# Neural-network predictions for materials that may not exist (not calculations)

K3Ba2La6LuGe2O18 in Pc, no. 7 by ML-r²SCAN -> elastic modulus c12 62 GPa
Ta3V9In8 in R-3m, no. 166 by ML-r²SCAN -> ε_2^inter(2 eV) 25
Ca2Au4Sn3As in P-4m2, no. 115 by ML-r²SCAN -> ε_2^inter(5 eV) 5.8
K2OsO3 in P63/mmc by ML-r2SCAN+rVV10 -> spacing between the uppermost valence band and the next one of like spin 0.00 eV